A fitted model's guesses for real and hypothetical materials:

Within ML-r2SCAN meta-GGA, CaZnTeS(0 1 0) (P2$_{1}$2$_{1}$2$_{1}$) is found to have an ionization potential of 5.36 eV.
Within ML-r2SCAN meta-GGA, Cd$_{3}$Hf deposited on a-Al$_{2}$O$_{3}$, with 4.5 O/nm² at the interface (remark: a learned potential made the glass; this method failed a lab check) is found to have an effective work function of 4.27 eV.
Within ML-r2SCAN+rVV10 with HSE06 band edges, Cr(110)/Bi$_{2}$O$_{3}$($\bar{1}$01) (bismite structure) is found to have an electron barrier of 1.06 eV.
the AlN(10$\bar{1}$0)/Rh$_{2}$P interface was studied in ML-r2SCAN with HSE06 band edges (remark: this method failed a lab check), where its electron barrier equals 2.65 eV.
Zr$_{9}$Ga$_{3}$Pt$_{9}$Rh (P$\bar{3}$m1) was studied in ML-r2SCAN, quasi-harmonic to first order, where its mean linear thermal expansion at 300 K by r2SCAN equals 8.7 10⁻⁶/K.
Within ML-r2SCAN+rVV10, amorphous Fe83Y17 oxynitride with 25% N (remark: a learned potential made the glass) is found to have a Young's modulus of 109 GPa.
Within ML-r2SCAN meta-GGA, K$_{4}$La$_{8}$Al(1 1 $\bar{1}$) (C2/m) is found to have a surface energy of 0.41 J/m2.
BiRhO3 (Pnma) was studied in ML-r2SCAN meta-GGA, where its electron effective mass equals 1.50 m_e.
La$_{3}$Cd deposited on a-Al$_{2}$O$_{3}$ was studied in ML-r2SCAN meta-GGA (remark: a learned potential made the glass), where its unrelaxed work of separation equals 2.92 J/m².
Ca$_{6}$Bi$_{3}$P (P2$_{1}$/c) was studied in ML-HSEsol, where its static dielectric constant equals 18.3.
Within ML-HSE06 hybrid DFT, Bi2TiO5 (Cmc21) is found to have a static dielectric constant of 32.5.
AuGaI4 (P2/c) was studied in ML-r2SCAN meta-GGA, where its bulk modulus equals 8.0 GPa.
Tl on Cu's site in PbCuO2 (P21/m) was studied in ML-DD-RSH-CAM (remark: further charges may be stable), where its transition level above valence band (+1/0) equals 1.06 eV.
Within ML-HSE06 on a learned potential's paths, V$_{\mathrm{Ba}}$ migration in Ba$_{7}$HfO$_{11}$ (P2/c) (ion charge: 2, path: the easiest) is found to have a migration barrier of 1.14 eV.
Within ML-r2SCAN meta-GGA, Ta$_{5}$Yb(2 0 1) (C2/m) is found to have a surface energy of 2.06 J/m2.
Within ML-HSE06+D3, CaYScTe$_{4}$ (Pbca) is found to have an estimated band gap of 1.21 eV.
amorphous Al40Nb27Hf21Mg12 oxide was studied in ML-r2SCAN with HSE06's shift (remark: a learned potential made the glass; this method failed a lab check), where its estimated Tauc gap equals 4.47 eV.
Y2MnNiAl4 (Amm2) was studied in ML-r2SCAN, quasi-harmonic to first order, where its mean linear thermal expansion at 300 K by r2SCAN equals 11.4 10⁻⁶/K.
amorphous Si50Sr34Y16 oxide was studied in ML-r2SCAN+rVV10 (remark: a learned potential made the glass), where its formation energy equals -3.30 eV/atom.
Np2AlVIn2F18 (P-1) was studied in ML-HSE06 hybrid DFT, where its electronic permittivity equals 2.42.
a-W$_{0.69}$Cu$_{0.22}$Al$_{0.09}$ was studied in ML-r2SCAN meta-GGA (remark: a learned potential made the glass), where its density equals 15.70 g/cm³.
The Ga self-interstitial (Ga$_{\mathrm{i}}$) in Ga$_{32}$O$_{47}$Te (C2) (under the most favorable growth conditions for the defect) was studied in ML-r2SCAN with HSE06 band edges (remark: further charges may be stable), where its formation energy with Fermi level in mid gap equals 1.15 eV.
amorphous Si68Ta32 oxide was studied in an ML model of a learned potential, where its density equals 3.72 g/cm³.
Within ML-r2SCAN+rVV10, the (113) surface of CeSeSI2 (C2/m) is found to have an ionization potential of 5.96 eV.
Pr$_{2}$GeS$_{5}$ (Pnma) was studied in ML-r2SCAN meta-GGA, where its electron effective mass equals 0.68 m_e.
a-GaTaO$_{4}$ on an InAs substrate was studied in ML-r2SCAN with hybrid band edges (remark: a learned potential made the glass; this method failed a lab check), where its electron barrier equals 2.79 eV.
Er$_{2}$CdS$_{4}$ spinel was studied in ML-r2SCAN meta-GGA, where its electronic permittivity equals 5.59.
Within ML-r2SCAN+D3, amorphous Si5Sb4Ge91 (remark: a learned potential made the glass) is found to have an estimated gap without tail states of 1.32 eV.
Within ML-r2SCAN meta-GGA, Fe$_{2}$RhAu$_{3}$ (Cmmm) is found to have a formation energy of 0.02 eV/atom.
Within ML-HSE06 hybrid DFT, MgTiPt2Sb2 (I-42d) is found to have an electronic permittivity of 18.1.
the In$_{2}$AsP(110)/V$_{3}$Sn interface was studied in ML-r2SCAN meta-GGA, where its interface energy equals 0.47 J/m².
Within ML-r2SCAN meta-GGA, SbPt deposited on a-Al$_{2}$O$_{3}$ (remark: a learned potential made the glass) is found to have a unrelaxed work of separation of 0.19 J/m².